| Compound | Symmetry | Theory | Result |
|---|---|---|---|
| tetragonal Mn4PdZr5 | P4/mmm | ML-r²SCAN | spectral width of the indefinite-permittivity range 0.00 eV |
| tetragonal O8ScSi2Ta | I-4m2 | ML-r²SCAN | maximum energy harvesting figure of merit 3.2 GPa |
| rhombohedral Ag6AlBa2Ga3Ge | R-3m | ML-r²SCAN | interband ε2 at 2 eV 15 |
| Mg4In5Ag22 | Fmm2 | ML-r²SCAN | minimum unscreened plasma energy over polarizations 6.1 eV |